Estimates for ideal, clean interfaces

Pm-3m Ti3InN(110) on P4/mbm Ta3B2(100) by ML-estimated r2SCAN+rVV10 => work of separation 4.57 J/m²
P-3m1 Mg3Sb2(0001) on I4/mmm Ca4As2O(101) by ML-estimated r2SCAN+rVV10 => work of separation 1.28 J/m²
Fm-3m YSe(100) on Fm-3m Rb2O(111) by ML-estimated r2SCAN+rVV10 (remark: this method failed a lab check: work of separation) => work of separation 0.26 J/m²
cubic LaSn3(100) grown on fcc Ag(111) by ML-estimated r2SCAN+rVV10 => work of separation 1.63 J/m²
tetragonal W2B(001) grown on L21 Co2FeAl(100) by ML-estimated r2SCAN+rVV10 => work of separation 6.09 J/m²
hexagonal Zr(10-10) grown on tetragonal Ti2N(210) by ML-estimated r2SCAN+rVV10 => work of separation 4.02 J/m²
hexagonal TlInS2(10-10) grown on hexagonal MgTe(11-20) by ML-estimated r2SCAN+rVV10 => work of separation 0.34 J/m²
tetragonal Mn2Au(001) grown on cubic SiGe(110) by ML-estimated r2SCAN+rVV10 (remark: this method failed a lab check: work of separation) => work of separation 2.89 J/m²
hexagonal SrAg5(0001) grown on trigonal GaAsO4(0001) by ML-estimated r2SCAN+rVV10 (remark: this method failed a lab check: work of separation) => work of separation 2.07 J/m²
Im-3m Na(100) on Pm-3m CsPbF3(100) by ML-estimated r2SCAN+rVV10 (remark: this method failed a lab check: work of separation) => work of separation 0.46 J/m²
tetragonal Ta3B2(110) grown on hexagonal Ti5Si3(10-10) by ML-estimated r2SCAN+rVV10 => work of separation 4.61 J/m²
C15 ZrW2(110) grown on D03 LaMg3(110) by ML-estimated r2SCAN+rVV10 => work of separation 3.25 J/m²
rock-salt InTe(100) grown on cubic La(111) by ML-estimated r2SCAN+rVV10 => work of separation 2.08 J/m²
Fm-3m Ni(100) on I41/a CaZnF4(101) by ML-estimated r2SCAN+rVV10 (remark: this method failed a lab check: work of separation) => work of separation 1.14 J/m²
Cc Cu2SiSe3(010) on P21/m ZrSe3(001) by ML-estimated r2SCAN+rVV10 => work of separation 0.29 J/m²
tetragonal Nb5Se4(110) grown on tetragonal FePt(101) by ML-estimated r2SCAN+rVV10 => work of separation 1.96 J/m²
tetragonal HfSiS(001) grown on 4H-CdBr2(0001) by ML-estimated r2SCAN+rVV10 (remark: this method failed a lab check: work of separation) => work of separation 0.28 J/m²
Ir(111)/Ni2Si(100) by ML-estimated r2SCAN+rVV10 (remark: this method has passed no lab check, and failed one on pairs that react) => work of separation 4.24 J/m²
I41/amd Sn(101) on P42/nmc HgI2(001) by ML-estimated r2SCAN+rVV10 (remark: this method failed a lab check: work of separation) => work of separation 0.3 J/m²
trigonal SrMg2Bi2(10-11) grown on tetragonal TeO2(101) by ML-estimated r2SCAN+rVV10 => work of separation 0.88 J/m²
Fe(110) on LiF(110) (rock salt structure) by ML-estimated r2SCAN+rVV10 (remark: this method failed a lab check: a work of adhesion's change between two substrates) => work of separation 0.93 J/m²
cubic LaH2(111) grown on orthorhombic BaZnOS(110) by ML-estimated r2SCAN+rVV10 (remark: this method failed a lab check: work of separation) => work of separation 1.59 J/m²
orthorhombic PtGe2(010) grown on tetragonal InGaSb2(001) [zincblende (100)] by ML-estimated r2SCAN+rVV10 (remark: this method failed a lab check: work of separation) => work of separation 1.1 J/m²
cubic LaRh2(110) grown on L21 Co2FeAl(100) by ML-estimated r2SCAN+rVV10 => work of separation 3.46 J/m²